# A fitted model's guesses for known or invented materials (not first-principles results)

ML-HSE06+SOC run on AlAs/ZnSe1−xTex (x = 0.875) heterojunction, coherently strained to (110)-oriented InAs (remark: this method failed a lab check) finished: conduction band offset (ZnSe0.125Te0.875 relative to AlAs) = 0.50 eV
ML-r²SCAN with HSE06 band edges run on tetragonal AlGaP2 (space group P-4m2), Mg-on-Ga substitution (remark: further charges may be stable) finished: acceptor ionization energy (0/−) = 0.05 eV
ML-r²SCAN+rVV10 run on Pt(001) coating on ZnWO4(010) (remark: this method failed a lab check) finished: separation work = 0.91 J m-2
ML-r²SCAN+rVV10 run on amorphous Ti78B16Li6 oxide (remark: a learned potential made the glass) finished: E = 109 GPa
ML-r²SCAN with HSE06 band edges run on hexagonal CuY3GeSe7 (space group P63), N-on-Se substitution (remark: further charges may be stable) finished: acceptor ionization energy (0/−) = 0.31 eV
ML-r²SCAN+rVV10 with HSE06 band edges run on cubic TaN(100) contact on rhombohedral La2GeI2(0001) (remark: this method failed a lab check) finished: n-type SBH = -0.14 eV
ML-r2SCAN meta-GGA run on CuFeSe4 (space group P21/c) finished: Drude plasma frequency = 2.29 eV
an ML model of a learned potential run on a-Si0.88Y0.12O1.94 finished: density ρ = 2.49 g cm⁻³